Estimates for ideal, clean interfaces

{"formula": "P-3m1 Ta2C(01-11) on P-4m2 Ga2AsP(001) [zincblende (100)]", "xc": "ML-r2SCAN+rVV10", "remark": "this method failed a lab check: work of separation", "interfacial work of separation [J m-2]": 2.2}
{"formula": "cubic TaC(100)/hexagonal SrPd5(10-10) stack", "xc": "ML-r2SCAN+rVV10", "interfacial work of separation [J m-2]": 2.6}
{"formula": "tetragonal Sn(100)/triclinic Fe3Al2Si3(001) stack", "xc": "ML-r2SCAN+rVV10", "remark": "this method failed a lab check: work of separation", "interfacial work of separation [J m-2]": 2.2}
{"formula": "rhombohedral Ni3S2(10-11)/orthorhombic Rb2PtS2(001) stack", "xc": "ML-r2SCAN+rVV10", "remark": "this method failed a lab check: work of separation", "interfacial work of separation [J m-2]": 0.5}
{"formula": "spinel ZnCr2O4(100)/orthorhombic FeP2(101) stack", "xc": "ML-r2SCAN+rVV10", "interfacial work of separation [J m-2]": 2}
{"formula": "cubic AcH2(111)/hexagonal WN(10-10) stack", "xc": "ML-r2SCAN+rVV10", "interfacial work of separation [J m-2]": 2.3}
{"formula": "rhombohedral BaNiF6(11-20)/orthorhombic K2PtS2(011) stack", "xc": "ML-r2SCAN+rVV10", "interfacial work of separation [J m-2]": 1}
{"formula": "C15 MgCu2(111)/zinc-blende ZnTe(111)A stack", "xc": "ML-r2SCAN+rVV10", "remark": "this method failed a lab check: work of separation", "interfacial work of separation [J m-2]": 1.3}
{"formula": "cubic Sc3InN(110)/hexagonal WN(10-10) stack", "xc": "ML-r2SCAN+rVV10", "interfacial work of separation [J m-2]": 2.6}
{"formula": "rhombohedral PdCoO2(01-12)/hexagonal Ho(0001) stack", "xc": "ML-r2SCAN+rVV10", "interfacial work of separation [J m-2]": 4.3}
{"formula": "cubic Ge(110)/orthorhombic V2MoO8(010) stack", "xc": "ML-r2SCAN+rVV10", "interfacial work of separation [J m-2]": 1.3}
{"formula": "Hf(0001) coating on spinel-type ZnAl2O4(001)", "xc": "ML-r2SCAN+rVV10", "remark": "this method failed a lab check: a work of adhesion's change between two substrates", "interfacial work of separation [J m-2]": 1.7}